Estimated by a model fitted to DFT

crystal & space group & system & functional & remark & result \\
\hline
4H-SiC & - & As dopant on a Si site neighboring a S dopant on a C site & ML-predicted DFT-HSE06 & shallow levels aren't counted & (+/2+) thermodynamic transition level above the valence band edge 1.52 eV \\
HfZrO4 & Pc & Cu on Hf's site next to Ga on O's site, an ordered alloy & ML-DFT-HSE06 & shallow levels aren't counted & (4−/3−) thermodynamic transition level above the valence band edge 4 eV \\
magnesium oxide (MgO) & - & Zr dopant on a Mg site neighboring a Li interstitial defect & ML-predicted DFT-HSE06 & shallow levels aren't counted & (+/2+) thermodynamic transition level above the valence band edge 4.93 eV \\
monoclinic HfO2 & - & Y dopant on a Hf site neighboring a N interstitial defect & ML-DFT-HSE06 & shallow levels aren't counted & (+/2+) thermodynamic transition level above the valence band edge 1.24 eV \\